Estimates from a network trained on simulations for real and hypothetical materials (not simulated directly)

- C$_{4}$HCl$_{2}$NS$_{2}$ (space group P2$_{1}$/c): ML-r²SCAN+rVV10 electron density-of-states effective mass 5.4 m0
- Na$_{3}$Ce$_{2}$NpN$_{6}$ (space group C2/m): ML-r2SCAN electron density-of-states effective mass 24.4 m0